These calculated values have been blurred a little, so none is exact.

In the case of O at the P position adjacent to Te at the P position in zinc-blende gallium phosphide (remark: the host may rearrange around O_P–Te_P(0)), the binding energy (positive if they attract) (between neutral defects) from approximate hybrid DFT (HSE06) is about 1.64 eV.
For F at the O position adjacent to F at the O position in bromellite (beryllium oxide), the transition level above valence band (0/-2) expected from approximate DFT (r2SCAN) is about 6.86 eV.
Result for the Ga-doped a-Ni0.50Si0.50/Si contact (sample 3, dopant on Si site 2 in plane 2, with 4 Si neighbors), approximate HSE06 + spin-orbit coupling level, segregation energy from the bulk: about -0.44 eV.
We consider W migration by the vacancy mechanism in Al (Fm-3m, fcc, on Al's site, paired with a vacancy of Al), for which the approximate DFT (r2SCAN) solute-vacancy binding energy (positive if they attract) is about 0.13 eV.
Using approximate r2SCAN (VASP, relaxed, spin orbit: False), we find that the segregation energy from the bulk for the In-doped a-Ti0.50Si0.50/Si contact (sample 10, dopant on Si site 2 in plane 2, with 4 Si neighbors) is about -0.77 eV.
For the Al-doped a-Ti0.50Si0.50/Si contact (sample 11, dopant on Si site 1 in plane 3, with 4 Si neighbors), the segregation energy from the bulk at the approximate HSE06 (Ansatz, unrelaxed) level of theory is about -1.09 eV.
If approximate hybrid DFT (HSE06) is used for F on O's site next to a vacancy of O in rutile GeO2 (P42/mnm) (remark: at or just beyond a band edge in HSE06), the resulting transition level below conduction band (0/-1) is 0.18 eV.
